Predictions of a model fitted to DFT (not first-principles results):

Crystal	Space group	Method	Result
AlIn6Ni2Zn27	C2/m	ML-r2SCAN	intraband plasma frequency 5.4 eV
Au6CaMg	Pmm2	ML-r2SCAN	intraband plasma frequency 5.9 eV
La2Ga24Ir3Pt4	P2	ML-r2SCAN	intraband plasma frequency 2.8 eV
PtRh4Y5	P4/mmm	ML-r2SCAN	intraband plasma energy at the r2SCAN level 4.4 eV
Y3In3Ga	C2/m	ML-r2SCAN	intraband plasma frequency 2.5 eV
BaCaFe2Pd	P4/mmm	ML-r2SCAN	intraband plasma frequency 2.2 eV
Au2BaGaPo4	R-3	ML-r2SCAN	intraband plasma frequency 2.4 eV
Hf6Al2GaNi2Rh3	F-43m	ML-r2SCAN	intraband plasma frequency 1.9 eV
Hf3N2Os6Tm7	R-3m	ML-r²SCAN, from the Fermi surface	mean free-carrier plasma frequency ωpl 2.4 eV
Ge7Zr	Cmcm	ML-r2SCAN	intraband plasma frequency 2.8 eV
Bi4Ni2Rh	C2/m	ML-r2SCAN	intraband plasma frequency 4.5 eV
BBa3CLa3Te2	Pmmm	ML-r2SCAN	intraband plasma frequency 2.2 eV
La2Au4RhSi3	P-4m2	ML-r2SCAN	intraband plasma frequency 3.9 eV
In4PdRh5	P4/mmm	ML-r2SCAN	intraband plasma frequency 3.7 eV
NPuW	P4/nmm	ML-r2SCAN	intraband plasma energy at the r2SCAN level 2.4 eV
MnNb2V2Fe5	R-3m	ML-r2SCAN	intraband plasma frequency 2.9 eV
Ag2Cd2In3Sn	P4/mmm	ML-r2SCAN	intraband plasma frequency 7.8 eV
Pt2TiZr	P-1	ML-r2SCAN	intraband plasma frequency 2.9 eV
Ca8CuAgIr2N6	R-3	ML-r2SCAN	intraband plasma frequency 1.6 eV
B16Ca10Ni19	I-43m	ML-r2SCAN	intraband plasma frequency 1.7 eV
GeLa4NSi	Cmcm	ML-r2SCAN	intraband plasma frequency 2.1 eV
Ag7Yb2	Cmcm	ML-r2SCAN	intraband plasma frequency 3.8 eV
Zr3W13	Amm2	ML-r2SCAN	intraband plasma frequency 5.5 eV
Zr2Mn15Cr2Si5C4	Cmcm	ML-r2SCAN	intraband plasma frequency 1.6 eV